Tl(0001) on Hf-ended SrHfO3(101) (orthorhombic perovskite structure) by ML-r²SCAN+rVV10 (remark: this method failed a lab check) => work of interfacial separation per unit area 0.7 J m⁻²
Sr4HfO6 (R-3c, No. 167), 300 K by ML-DFT (r2SCAN) => isotopically pure lattice thermal conductivity 2.8 W/m·K
Y3Ag3SnSe8 (R-3m, No. 166) by ML-DFT (r2SCAN) => estimated energy band gap 0.1 eV
SrIn (Pm-3m), (211) surface by ML-DFT (r2SCAN) => γ_surf 0.6 J m⁻²
Sr16Zn8As7PN8 (R-3), Zn on Sr's site by ML-DD-RSH-CAM (remark: further charges may be stable) => acceptor ionization energy (0/-1) 1.5 eV
Ba5Fe3Si2Ni4Ag (I4/mcm) by ML-DFT (r2SCAN) => modulus of rigidity 18 GPa
La2VO5 (Pnma, No. 62) by ML-r²SCAN+U => hole effective mass 10 m_e
amorphous silicon magnesium oxynitride (Si0.57Mg0.43O1.01N0.373) by an ML model of a learned potential => ρ_mass 2.7 g/cc
Pt3Ag4 (01-1) (C2/m, No. 12) by ML-DFT (PBEsol) => electron work function 5.0 eV
silicon nitride (111) (Fd-3m, No. 227), from the bulk band edges by ML-DFT (r2SCAN) => ionization potential (IP) 6.1 eV
Cs3CdCl5 (I4/mcm) by ML-r²SCAN+U+rVV10 => electron effective mass 0.5 m_e
a-Al0.79Ti0.21Ox by ML-r²SCAN+rVV10 (remark: a learned potential made the glass) => elastic modulus 156 GPa
Sr2AlMo4PdSe9 (Pn-3m) by ML-DFT (r2SCAN) => modulus of rigidity 25 GPa
Ba3Sr3Sb2N2 (P6_3/mmc, No. 194), Si_N center by ML-r²SCAN+rVV10 with HSE06 band edges (remark: further charges may be stable) => acceptor ionization energy (0/-1) 0.8 eV
Mo(110) on MgB-ended MgB2(10−14) (aluminium diboride structure) by ML-r²SCAN+rVV10 (remark: this method failed a lab check) => work of interfacial separation per unit area 3.5 J m⁻²
PbTe(100)/cubic GeTe(100) by ML-r²SCAN+rVV10 with HSE06 band edges => valence band step from GeTe to PbTe -0.7 eV
SrZn(BO3)F (P-6) by ML-GW (G₀W₀@r²SCAN) => estimated energy band gap 6.6 eV
SrTiO3/La0.5Y0.5ScO3 heterostructure, strained to PrScO3 (001) by an ML model of a dielectric-dependent hybrid + spin-orbit coupling (remark: this method failed a lab check) => conduction band step from SrTiO3 to La0.5Y0.5ScO3 2.5 eV
amorphous Ge62Si38 oxide by ML-r²SCAN+rVV10 (remark: a learned potential made the glass) => mass density ρm 3.1 g/cc
TaRhMn (I4mm) by ML-DFT (r2SCAN) => estimated energy band gap 0.0 eV
Al0.375Ga0.625N/ZnO heterostructure, strained to GaN (0001) by ML-HSE06 + spin-orbit coupling (remark: this method failed a lab check) => valence band step from ZnO to Al0.375Ga0.625N -0.3 eV
body-centered cubic niobium, isolated Ag solute atom by ML-DFT (r2SCAN) => enthalpy of solution from the pure element 0.7 eV
RbAu2As (010) (Cmcm, No. 63) by ML-r²SCAN+rVV10 => ionization potential (IP) 3.0 eV
bilayer of Cr3Te4 by ML-r²SCAN+rVV10 (remark: this method failed a lab check) => separation work 0.39 J m⁻²
hafnium (P6_3/mmc, No. 194), isolated Au solute atom by ML-DFT (r2SCAN) => enthalpy of solution from the pure element -0.5 eV
SrNb on amorphous HfO2 by ML-DFT (r2SCAN) (remark: a learned potential made the glass) => work per unit area to separate the interface without relaxation 2.6 J m⁻²
C8H7N3O2 (P-1, No. 2) by ML-DD-r²SCANH => estimated energy band gap 4.5 eV
amorphous boron hafnium indium oxynitride (B0.45Hf0.43In0.12O0.686N0.686) by ML-r²SCAN+rVV10 (remark: a learned potential made the glass) => ΔEf -2.1 eV per atom
Ag3(NO3)Se (P2_13, No. 198) by ML-r²SCAN+rVV10 and HSE06 => low-frequency dielectric constant 8
Ho4Au2C3 (10-12) (P-3m1, No. 164) by ML-DFT (r2SCAN) => electron work function 3.2 eV
Sc in Pt at 800 K by ML-DFT (r2SCAN) => free energy of solute segregation to grain boundaries -0.1 eV
In2MgPbS4 (Pmn2_1, No. 31), In/Mg site exchange, charge: 0 by ML-DFT (r2SCAN) => energy cost of swapping two nearby atoms 0.2 eV